We used a machine-learned model to estimate what the named method would give for every value below; these are not calculations or measurements. Some random noise has been added.

The pair binding energy for neutral pair from neutral constituents (isolated defects minus complex) obtained with ML-estimated HSE06 hybrid DFT for the Al–Sc complex (AlZn–ScZn) in zinc-blende ZnS (F$\bar{4}$3m) is 0.8 eV.
We report the ML-estimated HSE06 hybrid DFT binding energy (positive if they attract) (between neutral defects) for S_{Sb}–Cd_{Ga} in zincblende GaSb as about 1.5 eV.
The binding energy (positive if they attract) (between neutral defects) obtained with ML-estimated HSE06 hybrid DFT for Au in an interstitial position next to Ag in an interstitial position in 2H-WSe<sub>2</sub> (P6<sub>3</sub>/mmc) is 1.0 eV.
We report the ML-estimated HSE06 hybrid DFT E_bind (neutral defects, > 0 is attractive) for the (Hf_Zr–As_O) defect complex in baddeleyite (zirconia) as -0.09 eV.
In ML-estimated HSE06 hybrid DFT, the association energy (neutral defects, energy cost of separating the pair) associated with Al-site Cd next to an interstitial Ru atom in wurtzite aluminum nitride (P63mc, hexagonal) is 4.81 eV.
The short answer is that the ML-estimated HSE06 hybrid DFT E_bind (positive means attraction) for neutral defects for Mn at an interstitial site complexed with a native B interstitial in zinc-blende boron nitride is 0.96 eV.
Modelling substitutional Cl on the S site immediately neighbouring As on the Mo sublattice in ML MoS2 with ML-estimated HSE06 hybrid DFT, one finds that the pair binding strength (energy by which the neutral pair lies below its separate neutral constituents) is about 2.5 eV.
The short answer is that the ML-estimated HSE06 hybrid DFT association energy (neutral defects, positive means attraction) for a pair made of a substitutional bromine impurity at the oxygen site and a substitutional vanadium impurity at the aluminum site in rhombohedral lanthanum aluminate is -0.40 eV.
The ML-estimated HSE06 hybrid DFT binding energy (positive if they attract) (between neutral defects) for Cd on the Zn site neighboring Cl on the Se site in zinc-blende ZnSe is 0.4 eV.
The table lists the ML-estimated HSE06 hybrid DFT binding energy (positive if they attract) (between neutral defects) for a pair made of substitutional nickel on the boron site and a boron vacancy in h-boron nitride (P6_3/mmc) as about 3.5 eV.
According to ML-estimated HSE06 hybrid DFT, the association energy for neutral defects (energy cost of separating the pair) for interstitial Ta next to interstitial Zr in zinc-blende GaAs (F-43m) equals 1.3 eV.
